Machine-learning estimates for materials that may not exist (not calculations).

When CuAu4Si (P-1) is calculated with ML-r2SCAN meta-GGA, the plasmonic FOM (−Re ε/Im ε) at 633 nm is 0.66.

When SrBa4Pt5 (P4/mmm) is calculated with ML-r2SCAN meta-GGA, the plasmonic FOM (−Re ε/Im ε) at 633 nm is 0.04.

We ran ML-r2SCAN meta-GGA on ZnTi₄Y₃C₅N (Cm, no. 8) and found that its plasmonic FOM (−Re ε/Im ε) at 633 nm is 0.00.

When PtSnGaZnTi₂ (C2/m, no. 12) is calculated with ML-r2SCAN meta-GGA, the plasmonic FOM (−Re ε/Im ε) at 633 nm is 0.00.

When CaY₄Sb₆Pd₅Au₁₄ (P6̄m2, no. 187) is calculated with ML-r2SCAN meta-GGA, the plasmonic FOM (−Re ε/Im ε) at 633 nm is 0.09.

When AuCoY (I4mm, no. 107) is calculated with ML-r2SCAN meta-GGA, the plasmonic FOM (−Re ε/Im ε) at 633 nm is 0.08.

We ran ML-r2SCAN meta-GGA on Zn2TiMoN4 (I-4m2) and found that its plasmonic FOM (−Re ε/Im ε) at 633 nm is 0.03.

When AlMo₂Nb (Ama2, no. 40) is calculated with ML-r2SCAN meta-GGA, the plasmonic FOM (−Re ε/Im ε) at 633 nm is 0.01.